These calculated values have been blurred a little, so none is exact

approximate HSE06 gives a missing C atom beside Cl in place of one C atom in 4H-SiC in P63mc a pair binding energy at total charge +3 of 0.95 eV.

approximate HSE06 predicts that the nearest-neighbour pair of the V_Al defect and Ca on the Al sublattice in α-Al2O3 (remark: Ca_Al–v_Al(-1) can rearrange into a lower defect; Ca_Al–v_Al can rearrange into a lower defect; v_Al can rearrange into a lower defect) has a binding energy associated with Ca_Al(-1) + v_Al(0) → Ca_Al–v_Al(-1) of 1.44 eV.

approximate HSE06 predicts that the Zr_Hf-V_Hf complex in HfO2 in Pca21 (remark: Zr_Hf–v_Hf(0) has rearranged away from the named sites; the host may rearrange around Zr_Hf–v_Hf(0); Zr_Hf–v_Hf can rearrange into a lower defect; v_Hf(0) can rearrange into a lower defect; the host may rearrange around v_Hf(0); v_Hf can rearrange into a lower defect) has a binding energy (positive if they attract) (between neutral defects) of 0.3 eV.

approximate HSE06 gives H at an interstitial site paired with a vacancy on the Si sublattice at nearest-neighbour distance in α-quartz SiO2 (remark: v_Si(-3) may not be converged) a pair binding energy (v_Si(-3) + H_i(+1) → v_Si–H_i(-2)) of 5.47 eV.

approximate HSE06 gives carbon substituting for nitrogen paired with a F_N substitution in wurtzite GaN a pair binding energy (C_N(-1) + F_N(+2) → C_N–F_N(+1)) of 1.37 eV.

approximate HSE06 predicts that a single O vacancy in the first coordination shell of the Mg-on-Hf substitution in Hf0.5Zr0.5O2 in hafnia's polar orthorhombic form, with Hf and Zr in alternate (001) planes (remark: the host may rearrange around Mg_Hf(0)) has a binding energy with pair and constituents neutral of 7.08 eV.

approximate HSE06 gives the F_O substitutional defect paired with N on the O sublattice at nearest-neighbour distance in monoclinic ZrO2 a charge-conserving binding energy for F_O(0) + N_O(-1) → F_O–N_O(-1) of 0.28 eV.

approximate HSE06 predicts that the nearest-neighbour configuration of a vacancy left by a missing N atom and one Be atom in place of a host Al atom in wurtzite AlN in P63mc has a binding energy, neutral complex from neutral partners of 4.26 eV.

approximate HSE06 predicts that Be on Ga's site next to Zn on Ga's site in zinc-blende GaAs has a binding energy (positive if they attract) (Be_Ga(-1) + Zn_Ga(-1) → Be_Ga–Zn_Ga(-2)) of 0.26 eV.

approximate HSE06 gives a complex of fluorine at an oxygen site and fluorine on the oxygen site in ZrSiO4 in I41/amd (remark: the host may rearrange around F_O(-1)) a binding energy (positive if they attract) (Fermi level at the host's own trapped electron's level) of -0.22 eV.

approximate HSE06 gives Si on the Ga site next to substitutional Te on the As sublattice in CuAu-I ordered InGaAs2 in P-4m2 (an ordered alloy) an energy lowering upon pairing, Si_Ga(+1) + Te_As(+1) → Si_Ga–Te_As(+2) of -0.68 eV.

approximate HSE06 predicts that an O vacancy beside Y in place of one Ti atom in anatase TiO2 has a complex binding energy, Y_Ti(0) + v_O(+2) → Y_Ti–v_O(+2) of -0.52 eV.